Surrogate-model predictions for real and hypothetical materials (not simulated directly):

Ga8N7P (space group F-43m), P on Ga's site; ML-DD-RSH-CAM (remark: further charges may be stable); transition level ε(0/1+) measured from the VBM 2.37 eV
a-SiO2/a-HfO2 interface with NaO_x interlayer; ML-r²SCAN (remark: a learned potential made the glass; this method failed a lab check; the HfO2 is largely crystalline); ΔVt -1.634 V
Ga2Nb3RuSi6 (space group R-3m); ML-r²SCAN; predicted energy band gap 0.00 eV
ScIr2 on a GaN (10-10) substrate; ML-r²SCAN with HSE06 band edges (remark: this method failed a lab check); Schottky barrier to the conduction band 1.29 eV
AgAlS4Sn (space group I-4); ML-r²SCAN+D4; bulk modulus K 36.8 GPa
Ca2LaNSi (space group P4/mmm); ML-GGA-PBEsol; resistivity ρ at 300 K 62 μΩ-cm
orthorhombic perovskite yttrium indium oxide, O vacancy (v_O) diffusion, ion charge: -2, path: the easiest; ML-HSE06 on a learned potential's paths; migration barrier Em 0.45 eV
Re (0001) coating on Y2O3 (110); ML-r²SCAN+rVV10 with HSE06 band edges; Schottky barrier to the conduction band 2.15 eV
Au4BaCaNd3(001) surface (space group Pmmn); ML-r²SCAN; electron work function 2.21 eV
GeO8Se2 (space group P-3), neutral O vacancy defect, O-rich regime; ML-r²SCAN; E_f 1.00 eV
AlAsSeZn (space group R3m), Si incorporated on the Al sublattice; ML-HSE06 (remark: further charges may be stable); transition level ε(0/1+) measured from the VBM 2.38 eV
amorphous Ge35In29Ga29Zn7 oxide; ML-r²SCAN (remark: a learned potential made the glass); dielectric constant κ (static) 11.6
CCr3 (space group P6322); ML-GGA-PBEsol; resistivity ρ at 300 K 75 μΩ-cm
O12TeY6(21-34) surface (space group R-3); ML-r²SCAN+rVV10; ionisation energy 5.10 eV
Fe2MoSi (space group P4/mmm); ML-r²SCAN; plasma energy 3.72 eV
C2/m BaBiO3(10-1) on I-42d CuGaS2(110); ML-r²SCAN+rVV10 (remark: this method failed a lab check); work of separation 1.17 J/m2